ML-r2SCAN+rVV10 gives Cl<sub>5</sub>PrZn in Pmc2<sub>1</sub>, No. 26 an elastic modulus c<sub>12</sub> of 19 GPa.